A fitted model's guesses for materials that may not exist

When the (22-1) surface of monoclinic SnTaNbO6 [Cc] (from the bulk band edges) is calculated with ML-DFT-r2SCAN, the ionization potential (IP) is 6.7 eV.

We ran an ML model of the study of a defect (r2SCAN, against HSE06's band edges) on the point defect H_i in tetragonal BaPbTeBrF [P4/nmm] (remark: further charges may be stable) and found that its ΔEf of the defect at midgap under optimal growth conditions for its formation is 1.7 eV.

When rhombohedral Sr2Pd6SnB [R-3m] is calculated with ML-DFT-r2SCAN, the intraband plasma frequency is 3.3 eV.

When a neutral Se vacancy in CdGe4Te4Se [P3m1] (Se-rich) is calculated with ML-DFT-r2SCAN, the E_form is 2.3 eV.